## InRh2H2(109) surface (I4/mmm, #139)
ML-RPBE results
ΔE_N (RPBE): 0.5 eV

## bcc In, Ga as a dilute alloying solute
ML-r2SCAN results
solution energy relative to the elemental solute: 0.4 eV